ML-HSE06 gives Lu6RuBr10(122) in P-1 (from the bulk band edges) an IP of 4.27 eV.
ML-r2SCAN predicts that Ga10O14S(110) in C2/m (from the bulk band edges) has an IP of 7.02 eV.
ML-r2SCAN predicts that GaFeP2(001) in I-42d (from the bulk band edges) has an IP of 5.43 eV.
ML-HSE06 gives Ca2PdF6(100) in Cmce (from the bulk band edges) an IP of 8.69 eV.
ML-r2SCAN predicts that the (001) surface of Ba3Sc2O5S in P4/mmm (from the bulk band edges) has an IP of 5.19 eV.
ML-r²SCAN+U gives the (100) surface of FeTiSnO6 in P21 (from the bulk band edges) an IP of 7.54 eV.
ML-HSE06 gives the (010) surface of Tl4OIBr in P21/m (from the bulk band edges) an IP of 5.30 eV.
ML-r2SCAN gives Mg3PtO2(AlO3)2(11-2) in C2/m (from the bulk band edges) an IP of 6.15 eV.
ML-r²SCAN+U gives Mg3MnO2(BO3)2(110) in C2/m (from the bulk band edges) an IP of 6.53 eV.
ML-HSE06 gives the (110) surface of Ce2PuO4Se in P4/mmm (from the bulk band edges) an IP of 4.19 eV.
ML-r²SCAN+rVV10 gives NaGaSi3As2(11-20) in R3m (from the bulk band edges) an IP of 4.47 eV.
ML-r2SCAN gives C14H15N5O6(102) in Pc (from the bulk band edges) an IP of 5.74 eV.
ML-HSE06 predicts that the (001) surface of Sr2SnS3F2 in Pnma (from the bulk band edges) has an IP of 5.97 eV.
ML-HSE06 predicts that Mn(ClO3)2(10-3) in P2_1/m (from the bulk band edges) has an IP of 8.47 eV.
ML-HSE06 predicts that TiGeO4(110) in I4_1/a (from the bulk band edges) has an IP of 8.96 eV.
ML-r2SCAN gives the (0001) surface of ZrTaN3 in R-3 (from the bulk band edges) an IP of 6.50 eV.